Estimates, from a fitted model

Columns: ML-estimated E_g [eV]; ML-estimated volume per atom [Å³]; ML-estimated bulk modulus K [GPa]; ML-estimated shear modulus [GPa]; ML-estimated Young's modulus [GPa]
Cd0.2Hg0.8S | 1.17, 25.1, 54, 15.9, 43
Se4SiSrZn | 3.21, 26.2, 38.3, 20.7, 52
Rb3CdCl5 | 5.27, 31.8, 16.1, 8.3, 21
O21Pb4S6V2 | 3.06, 13.76, 38.2, 21.3, 52
Ge2MgNa2O6 | 4.99, 12.90, 71, 36.9, 90
GeK2MnO4 | 3.35, 16.22, 59, 22.5, 58
Al3Ca8N10Ta | 2.96, 14.54, 107, 59, 150
As4K2Mg3O12 | 5.10, 14.07, 55, 31.8, 80